calcium magnesium hafnium nitride (CaMgHf2N4) (R-3m), (01-18) facet
functional: ML-r2SCAN meta-GGA
ionisation energy: 3.7 eV

HfNb2Al5Zn2Ag3 (I4/mmm)
functional: ML-r2SCAN meta-GGA
estimated electronic band gap: 0.0 eV

magnesium nickel boride (Mg2Ni5B4) (Pc)
functional: ML-r2SCAN meta-GGA
estimated electronic band gap: 0.0 eV

Pd(111)/monoclinic HfO2(10-1) Schottky contact, fit 2
functional: ML-r2SCAN+rVV10 with HSE06 band edges
remark: this method failed a lab check
electron barrier height: 2.9 eV

amorphous HfSiO4 with a Ta overlayer, interfacial oxygen 2 nm⁻²
functional: ML-r2SCAN meta-GGA
remark: a learned potential made the glass; this method failed a lab check
effective metal work function: 4.2 eV

NdCd(110)/BeO(10-10) Schottky contact
functional: ML-r2SCAN+rVV10 with HSE06 band edges
remark: this method failed a lab check; 4f levels left out
electron barrier height: 4.4 eV

Pb7Sb2F20 (C2/m), (110) facet
functional: ML-r2SCAN meta-GGA
surface energy γ: 0.3 J/m^2

In0.8125Ga0.1875As0.6875P0.3125/In0.8125Al0.1875As0.75P0.25, coherently strained to (001)-oriented GaAs
functional: ML-HSE06+SOC
remark: this method failed a lab check
band offset CBM(In0.8125Al0.1875As0.75P0.25) − CBM(In0.8125Ga0.1875As0.6875P0.3125): 0.2 eV